Compound; Space group; Method; Electronic density of states at the Fermi level N(EF) [per eV per atom]
TiIrN; P42/mmc; ML-DFT (r2SCAN); 0.419
intermetallic Nb3V24Mo10Os2; P-6, no. 174; ML-DFT (r2SCAN); 0.79
V3FeCo2Cu2B; P-62m, no. 189; ML-DFT (r2SCAN); 0.649
Ba4Ca3; I4/mmm; ML-DFT (r2SCAN); 0.88
Si4Ag2Au5; P-1, no. 2; ML-DFT (r2SCAN); 0.264
neodymium zirconium germanide (NdZrGe3); P6_3/mmc, no. 194; ML-DFT (r2SCAN); 0.220
Ta2ScRh; P4/mmm; ML-DFT (r2SCAN); 0.81
nickel platinum nitride (Ni4PtN); C2/c, no. 15; ML-DFT (r2SCAN); 0.85
intermetallic BaSrY2Au3; C2/m, no. 12; ML-DFT (r2SCAN); 0.75
intermetallic AgRhFe; P6_3/mmc, no. 194; ML-DFT (r2SCAN); 0.403
Y6In6SiIr; P4mm; ML-r2SCAN+rVV10; 0.499
hafnium iridium germanide (Hf4Ir7Ge6); Im-3m, no. 229; ML-DFT (r2SCAN); 0.227